Surrogate-model predictions for materials that may not exist (not simulated directly)

| Formula | Symmetry | Case | Method | Result |
|---|---|---|---|---|
| Ba$_{2}$GeSe$_{4}$ | #12 | at 300 K | ML-r2SCAN+rVV10 | isotopically pure lattice thermal conductivity 0.59 W/(m·K) |
| Ba$_{2}$Sr$_{9}$Np$_{6}$VN$_{21}$ | #9 | - | ML-r2SCAN | mean κ$_{lat}$ at 300 K with no phonon–isotope scattering (r2SCAN phonon BTE) 2.27 W/(m·K) |
| YO$_{2}$ (yttrium oxide) | #12 | at 300 K | ML-r2SCAN | isotopically pure lattice thermal conductivity 17.4 W/(m·K) |
| CaSrCe$_{2}$As$_{4}$ (calcium strontium cerium arsenide) | #74 | temperature: 300 | ML-r2SCAN+rVV10 | mean κ$_{lat}$ at 300 K with no phonon–isotope scattering (r2SCAN phonon BTE) 8.4 W/(m·K) |
| SrBiF$_{7}$ (strontium bismuth fluoride) | #205 | at 300 K | ML-r2SCAN | isotopically pure lattice thermal conductivity 0.87 W/(m·K) |
| B$_{4}$In$_{2}$Se$_{9}$ | #165 | - | ML-r2SCAN+rVV10 | mean κ$_{lat}$ at 300 K with no phonon–isotope scattering (r2SCAN phonon BTE) 1.51 W/(m·K) |
| Ba$_{2}$BrCl$_{3}$ | #115 | at 300 K | ML-r2SCAN+rVV10 | isotopically pure lattice thermal conductivity 1.78 W/(m·K) |
| LiRhSnO$_{4}$ (lithium rhodium tin oxide) | #74 | - | ML-r2SCAN | mean κ$_{lat}$ at 300 K with no phonon–isotope scattering (r2SCAN phonon BTE) 20.7 W/(m·K) |
| Ni$_{2}$GeS$_{4}$ | #62 | at 300 K | ML-r2SCAN | isotopically pure lattice thermal conductivity 6.8 W/(m·K) |
| Na6Mg2CdSi3S12 | C2/c | at 300 K | ML-r2SCAN | isotopically pure lattice thermal conductivity 0.75 W/(m·K) |
| Pb$_{6}$LaO$_{7}$Cl | #12 | at 300 K | ML-r2SCAN | isotopically pure lattice thermal conductivity 1.65 W/(m·K) |
| Rb2PbCe2S6 | C2/m | - | ML-r2SCAN+rVV10 | mean κ$_{lat}$ at 300 K with no phonon–isotope scattering (r2SCAN phonon BTE) 1.50 W/(m·K) |
| Rb$_{6}$Y$_{2}$CdSe$_{4}$S$_{6}$ | #62 | at 300 K | ML-r2SCAN | isotopically pure lattice thermal conductivity 0.73 W/(m·K) |
| SnPTe$_{3}$ | #148 | temperature: 300 | ML-r2SCAN | mean κ$_{lat}$ at 300 K with no phonon–isotope scattering (r2SCAN phonon BTE) 0.70 W/(m·K) |
| AcCaAsO | #129 | - | ML-r2SCAN | mean κ$_{lat}$ at 300 K with no phonon–isotope scattering (r2SCAN phonon BTE) 5.3 W/(m·K) |
| HfSe2S | P21/m | - | ML-r2SCAN | mean κ$_{lat}$ at 300 K with no phonon–isotope scattering (r2SCAN phonon BTE) 2.76 W/(m·K) |
| BaSr$_{3}$SnO$_{6}$ (barium strontium tin oxide) | #167 | at 300 K | ML-r2SCAN | isotopically pure lattice thermal conductivity 3.6 W/(m·K) |
| PO2 | Pnma | at 300 K | ML-r2SCAN+rVV10 | isotopically pure lattice thermal conductivity 4.8 W/(m·K) |
| Ca2CdAs2 | Cmc21 | at 300 K | ML-r2SCAN+rVV10 | isotopically pure lattice thermal conductivity 2.02 W/(m·K) |
| Zr$_{2}$Ga$_{2}$Pb$_{2}$O$_{11}$ (zirconium gallium lead oxide) | #20 | temperature: 300 | ML-r2SCAN | mean κ$_{lat}$ at 300 K with no phonon–isotope scattering (r2SCAN phonon BTE) 4.6 W/(m·K) |
| CaI2 | P4/n | at 300 K | ML-r2SCAN+rVV10 | isotopically pure lattice thermal conductivity 0.62 W/(m·K) |
| Ga$_{3}$Sb$_{3}$Te$_{11}$S$_{4}$ | #148 | at 300 K | ML-r2SCAN+rVV10 | isotopically pure lattice thermal conductivity 0.90 W/(m·K) |
| ZnScCoO4 | Imma | at 300 K | ML-r2SCAN | isotopically pure lattice thermal conductivity 23.6 W/(m·K) |
| HgBeS$_{2}$ (mercury beryllium sulfide) | #33 | at 300 K | ML-r2SCAN | isotopically pure lattice thermal conductivity 1.73 W/(m·K) |
| cubic RbLi₂Sb | Fm-3m | at T = 300 K | ML-r2SCAN+rVV10 | isotopically pure lattice thermal conductivity 2.52 W/(m·K) |
| Y$_{2}$Ti$_{2}$SiO$_{9}$ | #4 | temperature: 300 | ML-r2SCAN | mean κ$_{lat}$ at 300 K with no phonon–isotope scattering (r2SCAN phonon BTE) 2.58 W/(m·K) |
| La(OH)$_{2}$I | #62 | at 300 K | ML-r2SCAN | isotopically pure lattice thermal conductivity 2.50 W/(m·K) |
| Ca2GeO4 | P-3m1 | temperature: 300 | ML-r2SCAN+rVV10 | mean κ$_{lat}$ at 300 K with no phonon–isotope scattering (r2SCAN phonon BTE) 5.5 W/(m·K) |
| HfTe$_{2}$S$_{6}$ | #2 | - | ML-r2SCAN | mean κ$_{lat}$ at 300 K with no phonon–isotope scattering (r2SCAN phonon BTE) 1.57 W/(m·K) |
| BaMg3SeS3 | P-1 | at 300 K | ML-r2SCAN+rVV10 | isotopically pure lattice thermal conductivity 1.71 W/(m·K) |
| Sr2OS | P4/nmm | at 300 K | ML-r2SCAN+rVV10 | isotopically pure lattice thermal conductivity 5.4 W/(m·K) |
| In6P4Te3 | R3 | - | ML-r2SCAN+rVV10 | mean κ$_{lat}$ at 300 K with no phonon–isotope scattering (r2SCAN phonon BTE) 4.0 W/(m·K) |